Properties predicted by machine learning for known or invented materials:

ScRuAl4 intermetallic (C2/c, monoclinic)
functional: ML-DFT (r2SCAN)
abs. cross section per particle volume (small sphere in water, 700–1350 nm): 4.82 μm²/μm³

La3ZrCo12 intermetallic (P4/mmm, tetragonal)
functional: ML-DFT (r2SCAN)
product of resistivity and mean free path: 19.8 ×10⁻¹⁶ Ω m²

SrCaSn intermetallic (Pnma, orthorhombic), Va_{Sn}⁰, Sn-rich
functional: ML-DFT (r2SCAN)
defect formation energy without geometry optimisation: 3.46 eV

lithium strontium zinc oxide (Li6Sr2ZnO6) (P-4, tetragonal)
functional: ML-DFT (r2SCAN)
cohesive energy of the solid: 4.29 eV atom⁻¹

Si5P6H14 (I213, cubic)
functional: ML-r2SCAN + spin-orbit coupling
valence-band spin-splitting constant: 0.0356 eV Å

HfIn2Se4 (P4/nnc)
functional: ML-r2SCAN+rVV10 and r2SCAN
h⁺ polaron eff. mass: 0.77 m_0

Ni7In2O10 (Cm)
functional: ML-r2SCAN+U
FM stabilisation energy against the most favourable competing order: -92 meV per magnetic atom

Pb(111) on YAlO3(010) (orthorhombic perovskite structure)
functional: ML-r2SCAN+rVV10
interfacial separation: 1.97 Å